Surrogate-model predictions

With ML-estimated r2SCAN+rVV10, we obtain for Pm-3m ScPd3 (100) on top of Fm-3m Rb2Se (111) (remark: this method failed a lab check: work of separation) a work per unit area to separate the interface into two free surfaces of 0.78 J/m2.
With ML-estimated r2SCAN+rVV10, we obtain for Fm-3m ScB12 (110) on top of Fm-3m GeTe (110) (remark: this method failed a lab check: work of separation) a work per unit area to separate the interface into two free surfaces of 1.95 J/m2.
With ML-estimated r2SCAN+rVV10, we obtain for P63/mmc Be (10-11) on top of Fm-3m HoTe (100) a work per unit area to separate the interface into two free surfaces of 1.57 J/m2.
With ML-estimated r2SCAN+rVV10, we obtain for Fm-3m SnTe(110) on F-43m InSb(100) a work per unit area to separate the interface into two free surfaces of 0.48 J/m2.
Calculations on CoAl (110)/diamond-type C (111) with ML-estimated r2SCAN+rVV10 (remark: this method failed its lab check) yield a reversible work per unit area to separate the interface into two free surfaces of 1.76 J/m2.
Calculations on I-42d CuPN2(101) on P42/mnm ZnSb2O6(100) with ML-estimated r2SCAN+rVV10 yield a work per unit area to separate the interface into two free surfaces of 1.33 J/m2.
With ML-estimated r2SCAN+rVV10, we obtain for Pd (001)/ZnAl2O4 (001) (remark: this method failed a lab check: a work of adhesion's change between two substrates) a reversible work per unit area to separate the interface into two free surfaces of 1.2 J/m2.
Calculations on I4/mmm Mn2Au (110) on top of P63/mmc Cr2AlC (0001) with ML-estimated r2SCAN+rVV10 yield a work per unit area to separate the interface into two free surfaces of 4.29 J/m2.
Calculations on Ca(111) on Li2O(111) (antifluorite structure) with ML-estimated r2SCAN+rVV10 (remark: this method failed a lab check: a work of adhesion's change between two substrates) yield a reversible work per unit area to separate the interface into two free surfaces of 0.36 J/m2.
With ML-estimated r2SCAN+rVV10, we obtain for CuAu (101)/PdSi (111) (remark: this method has passed no lab check, and failed one on pairs that react) a reversible work per unit area to separate the interface into two free surfaces of 2.23 J/m2.
Calculations on P-421c Pd4S (001) on top of I4/mcm Ir3Si (001) with ML-estimated r2SCAN+rVV10 yield a work per unit area to separate the interface into two free surfaces of 4.43 J/m2.
With ML-estimated r2SCAN+rVV10, we obtain for Fm-3m Cu (111) on top of Pnma BaI2 (001) (remark: this method failed a lab check: work of separation) a work per unit area to separate the interface into two free surfaces of 0.66 J/m2.
With ML-estimated r2SCAN+rVV10, we obtain for P41212 Ti5Si4 (001) on top of P-6m2 WN (0001) a work per unit area to separate the interface into two free surfaces of 4.87 J/m2.
Calculations on P4/mmm TiAl (101) on top of Pm-3m TiTc (111) with ML-estimated r2SCAN+rVV10 yield a work per unit area to separate the interface into two free surfaces of 4.18 J/m2.
Calculations on Ti (0001)/SnO2 (101) with ML-estimated r2SCAN+rVV10 (remark: this method failed a lab check: a work of adhesion's change between two substrates) yield a reversible work per unit area to separate the interface into two free surfaces of 7.14 J/m2.
With ML-estimated r2SCAN+rVV10, we obtain for Pm-3n V3Ge(110) on F-43m BeTe(110) (remark: this method failed a lab check: work of separation) a work per unit area to separate the interface into two free surfaces of 2.42 J/m2.
Calculations on Pmmn Cu3Ge (001) on top of P21/m TiS3 (001) with ML-estimated r2SCAN+rVV10 (remark: this method failed a lab check: work of separation) yield a work per unit area to separate the interface into two free surfaces of 0.8 J/m2.
Calculations on Im-3m Nb(110) on P21/m ZrTe3(001) with ML-estimated r2SCAN+rVV10 yield a work per unit area to separate the interface into two free surfaces of 2.02 J/m2.
Calculations on Fm-3m PaAs (100) on top of Pm-3n Nb3Au (100) with ML-estimated r2SCAN+rVV10 yield a work per unit area to separate the interface into two free surfaces of 2.85 J/m2.
With ML-estimated r2SCAN+rVV10, we obtain for R-3m RbDyO2(10-11) on Cmc21 Bi2SiO5(110) a work per unit area to separate the interface into two free surfaces of 1.03 J/m2.
Calculations on R32 Ni3S2 (10-11) on top of I-42m Cu2CdGeTe4 (001) with ML-estimated r2SCAN+rVV10 (remark: this method failed a lab check: work of separation) yield a work per unit area to separate the interface into two free surfaces of 0.64 J/m2.
With ML-estimated r2SCAN+rVV10, we obtain for P6/mmm NbB2(0001) on I4/mmm TiAl3(112) a work per unit area to separate the interface into two free surfaces of 4.34 J/m2.
With ML-estimated r2SCAN+rVV10, we obtain for R-3m Pt3Te4(0001) on Pm-3m CoAl(110) a work per unit area to separate the interface into two free surfaces of 1.47 J/m2.
Calculations on P4/mmm PdHg(101) on P6322 Ni3N(11-21) with ML-estimated r2SCAN+rVV10 yield a work per unit area to separate the interface into two free surfaces of 2.71 J/m2.